Machine-learning estimates, not calculations

Q: What does ML-HSE06 give for a F atom at an interstitial site beside a Nb atom occupying a B site in cubic BN?
A: The binding energy in the neutral charge state is 4.52 eV.

Q: What does ML-estimated HSE06 give for beryllium in place of one zirconium atom next to calcium replacing a zirconium atom in HfZrO4 (Pc) (an ordered alloy)?
A: The pair binding energy (Be_Zr(0) + Ca_Zr(-2) → Be_Zr–Ca_Zr(-2)) is 1.26 eV.

Task: estimate the ML-predicted r2SCAN result for the 0 state of interstitially diffusing He in zinc-blende InP.
Answer: migration barrier 0.78 eV

Task: estimate the estimated HSE06 result for the nearest-neighbour pair of substitutional C on the Zr site and the F_i defect in m-ZrO2 (remark: shallow levels aren't counted).
Answer: ε(+1/0) − E_V 0.86 eV